Compound & Symmetry & Case & Theory & Remark & Result \\
\hline
TaRu(101)/MgNb$_{2}$O$_{6}$(010) stack, fit 3 & - & - & ML-r2SCAN+rVV10 with HSE06 band edges & this method failed a lab check & electron barrier 0.83 eV \\
Rb$_{7}$Au$_{5}$O$_{2}$ & P6$_{3}$22 & - & ML-r²SCAN & - & static dielectric constant 9.0 \\
V3Ni5Sb5 & C2 & Ni vacancy, in the growth that favours it most & ML-r2SCAN+rVV10 with HSE06 band edges & further charges may be stable & formation energy with Fermi level in mid gap 0.84 eV \\
V$_{5}$Ga$_{3}$ & I4/mcm & - & ML-r²SCAN & - & estimated band gap 0.00 eV \\
HfSn on a BAs(110) substrate & - & - & ML-r2SCAN with HSE06 band edges & this method failed a lab check & electron barrier 1.35 eV \\
Ag(Pb) alloy at 600 K & - & - & ML-r²SCAN & - & free energy of segregation to grain boundaries -0.30 eV \\
amorphous SiZnGeO$_{x}$ (Si:Zn:Ge = 53:32:15) & - & - & ML-r²SCAN & a learned potential made the glass & static dielectric constant 6.31 \\
CaBi2HfO6 & R3 & - & ML-r²SCAN & - & formation energy -2.40 eV/atom \\